Estimates, from a fitted model

Lab notebook, p. 12: platinum oxide (Pt5O4), ML-estimated hardness H = 6.8 GPa